Estimated by a model fitted to DFT

Compound & Symmetry & System & Functional & Remark & Result \\
\hline
YOF & R-3m & Au migration by the interstitial mechanism, rhombohedral, charge -1 & ML-predicted r²SCAN & - & migration barrier 1.37 eV \\
h-boron nitride & P6$_{3}$/mmc, no. 194 & V$_{B}$-Se$_{N}$ & ML-estimated HSE06 & shallow levels aren't counted & trap level E$_{t}$ − E$_{v}$ (1−/2−) 4.84 eV \\
beta-gallia & - & V$_{Ga}$-Cd$_{Ga}$ & surrogate HSE06 & shallow levels aren't counted & trap depth E$_{c}$ − E$_{t}$ (3−/4−) 1.59 eV \\
rutile germanium oxide & - & O$_{i}$-Fe$_{Ge}$ & ML-HSE06 & shallow levels aren't counted & trap level E$_{t}$ − E$_{v}$ (1−/3−) 3.51 eV \\
monoclinic hafnium dioxide & P2$_{1}$/c, no. 14 & P$_{O}$-Mg$_{Hf}$ & surrogate HSE06 & - & complex binding energy (n-type limit, E$_{F}$ = E$_{c}$, positive means attraction) -0.28 eV \\
wurtzite aluminium nitride & P6$_{3}$mc, no. 186 & Zr$_{Al}$-Mn$_{Al}$ & ML-HSE06 & shallow levels aren't counted & trap level E$_{t}$ − E$_{v}$ (2+/1+) 0.77 eV \\
romarchite (tin(II) oxide) & - & Sc$_{Sn}$-Sc$_{Sn}$ & ML-estimated HSE06 & - & complex binding energy (E$_{F}$ = E$_{v}$ + E$_{g}$/2, positive means attraction) 0.37 eV \\
C-type yttrium(III) oxide & - & Zn$_{Y}$-Ge$_{Y}$ & estimated HSE06 & - & complex binding energy (neutral defects, positive means attraction) 3.88 eV \\
diamond cubic elemental silicon & - & vanadium interstitial defect paired with nitrogen at a substitutional site & estimated HSE06 & - & complex binding energy (neutral defects, positive means attraction) 2.32 eV \\
monoclinic zirconium oxide & - & sulfur interstitial migration, neutral charge state & surrogate HSE06 & - & migration barrier 1.76 eV \\
zinc-blende gallium monophosphide & - & lanthanum interstitial migration, 3+ charge state & ML-estimated r²SCAN & - & migration barrier 1.39 eV \\
4H-carborundum & - & Ni$_{i}$-Au$_{Si}$ & estimated HSE06 & - & complex binding energy (neutral defects, positive means attraction) 1.85 eV \\
β-trisilicon tetranitride & P6$_{3}$/m, no. 176 & Sr$_{Si}$-In$_{Si}$ & ML-HSE06 & - & complex binding energy (In$_{Si}^{1-}$ + Sr$_{Si}^{2-}$ ⇌ (In$_{Si}$-Sr$_{Si}$)$^{3-}$, positive means attraction) -1.05 eV \\
rutile titanium(IV) oxide & - & Ta$_{Ti}$-Sb$_{Ti}$ & ML-predicted HSE06 & - & complex binding energy (neutral defects, positive means attraction) 0 eV \\
low quartz (silicon(IV) oxide) & - & Sc$_{Si}$-Be$_{Si}$ & estimated HSE06 & shallow levels aren't counted & trap level E$_{t}$ − E$_{v}$ (1+/0) 0.31 eV \\
WC-type tantalum(III) nitride & - & vacancy-mediated iron diffusion on the nitrogen sublattice & surrogate r²SCAN & - & migration barrier 4.58 eV \\
garnet Y$_{3}$Al$_{5}$O$_{12}$ & - & arsenic interstitial migration, 1- charge state & ML-estimated HSE06 & - & migration barrier 0.71 eV \\
zinc-blende GaSb & F-43m & N on Sb's site next to interstitial H & surrogate HSE06 & - & complex binding energy (N$_{Sb}^{0}$ + H$_{i}^{1-}$ ⇌ (N$_{Sb}$-H$_{i}$)$^{1-}$, positive means attraction) 1.27 eV \\
wurtzite gallium mononitride & P6$_{3}$mc, no. 186 & N$_{i}$-Se$_{N}$ & surrogate HSE06 & - & complex binding energy (Se$_{N}^{1+}$ + N$_{i}^{0}$ ⇌ (Se$_{N}$-N$_{i}$)$^{1+}$, positive means attraction) -0.74 eV \\
zinc-blende ZnTe & - & vacancy-mediated arsenic diffusion on the zinc sublattice, 1+ charge state & ML-r²SCAN & - & migration barrier 1.98 eV \\
bixbyite indium sesquioxide & Ia-3, no. 206 & V$_{O}$-Si$_{O}$ & ML-predicted HSE06 & shallow levels aren't counted & trap level E$_{t}$ − E$_{v}$ (2+/1+) 1.75 eV \\
molybdenite (molybdenum(IV) sulfide) & P6$_{3}$/mmc, no. 194 & Li$_{i}$-V$_{S}$ & ML-HSE06 & shallow levels aren't counted & trap level E$_{t}$ − E$_{v}$ (1+/0) 0.31 eV \\
wurtzite zinc monoxide & P6$_{3}$mc, no. 186 & P$_{Zn}$-C$_{O}$ & ML-predicted HSE06 & - & complex binding energy (neutral defects, positive means attraction) 2.53 eV \\
hexagonal lanthanum(III) oxide & P-3m1, no. 164 & Na$_{La}$-F$_{O}$ & ML-predicted HSE06 & - & complex binding energy (F$_{O}^{1-}$ + Na$_{La}^{2-}$ ⇌ (F$_{O}$-Na$_{La}$)$^{3-}$, positive means attraction) 0.16 eV \\